Predictions of a model fitted to DFT for real and hypothetical materials.

* Ag(111) on a LaOCl(001) substrate: ML-r2SCAN+rVV10 with HSE06 band edges n-type barrier height 1.64 eV
* Ti2Al2Cu2Bi2O11 in I4/mcm: ML-HSE06 estimated bandgap 2.22 eV
* cubic Rb12Na in Im-3: ML-r²SCAN formation energy per atom 0.01 eV/atom
* Pm-3m ScAl3(100) on P63mc ZnO(0001)A: ML-r2SCAN+rVV10 with HSE06 band edges (remark: this method failed a lab check) n-type barrier height 0.09 eV